crystal & symmetry & functional & ρ_calc [g/cm3] \\
\hline
La3SbPN & P21/m & ML-r2SCAN+rVV10 & 5.51 \\
AlRb3SiO5 & Pna2_1 & ML-DFT (r2SCAN) & 3.79 \\
Lu3Hf3ScTiB6 & I4132 & ML-DFT (r2SCAN) & 9.4 \\
Bi2Cu2S5 & C2/m & ML-r2SCAN+rVV10 & 5.99 \\
HfMg2Ge5Se12 & P312 & ML-DFT (r2SCAN) & 4.97 \\
HfCs2Cl4F2 & C2/m & ML-r2SCAN+rVV10 & 4.17 \\
AuGa4Sc2Sr & Pnma & ML-DFT (r2SCAN) & 6.62 \\
Ba5Sb2OS & P4/mmm & ML-r2SCAN+rVV10 & 5.02 \\
Ga2AlTe4 & Immm & ML-optB86b-vdW & 5.42 \\
RhPrI & P4/nmm & ML-r2SCAN+D4 & 7.05 \\
ZnSb2TeRhAu & P21/c & ML-DFT (r2SCAN) & 8.94 \\
niobium trisulphide & R-3c & ML-r2SCAN+rVV10 & 4.05 \\
Pd4MnCa2As3 & P-4m2 & ML-DFT (r2SCAN) & 6.96 \\
Pt2Re2Nb3Tb2 & P6/mmm & ML-DFT (r2SCAN) & 13.2 \\
europium(III) oxybromide & P4/nmm & ML-DFT (r2SCAN) & 6.49 \\
AgPdSb & P6_3/mmc & ML-r2SCAN+rVV10 & 10.0 \\
Zr31Yb & Pm-3m & ML-DFT (PBEsol) & 6.96 \\
Ga2Ni4Tb3 & C2/m & ML-DFT (r2SCAN) & 9.04 \\
Ir32O9N27 & R-3m & ML-DFT (r2SCAN) & 14.9 \\
CaTiOF4 & Pbcm & ML-DFT (r2SCAN) & 3.22 \\
V2MnTaHf2C3 & P3m1 & ML-DFT (r2SCAN) & 10.6 \\
scandium dioxide & C2/m & ML-DFT (r2SCAN) & 3.97 \\
cadmium(II) iodide & P-3m1 & ML-r2SCAN+rVV10 & 5.61 \\
Bi2LaCl11 & Ibam & ML-DFT (r2SCAN) & 3.60 \\
Te2S4 & C2/m & ML-r2SCAN+rVV10 & 3.87 \\
Hf15CaGe16 & Cm & ML-DFT (r2SCAN) & 10.8 \\
Zn2SrSbGe & Imm2 & ML-DFT (r2SCAN) & 5.85 \\
MgCoAlO4 & Imma & ML-r2SCAN+U & 4.37 \\
CaGeBi & Cmcm & ML-r2SCAN+rVV10 & 6.71 \\
Cu4IrLa & Cmmm & ML-DFT (r2SCAN) & 10.3 \\
CoZr2Sc & Cmcm & ML-DFT (r2SCAN) & 5.94 \\
MnLa4Te3 & Cmmm & ML-DFT (r2SCAN) & 6.17 \\